Estimates, from a fitted model

ML-estimated static dielectric constant ε(0):
CaBrI | 6.6
RuMgNd2O6 | 20
MgSr3O4 | 13
CeV0.2Ti0.8O3 | 24
Ca0.4Sr0.6MnO3 | 38
MgAs2 | 13
FeHO | 11
HfZnTa2O8 | 24